# Estimates from a network trained on simulations for known or invented materials

According to ML-HSE06, K3MoO3(PO4) in P-1 has a predicted energy band gap of 4.94 eV.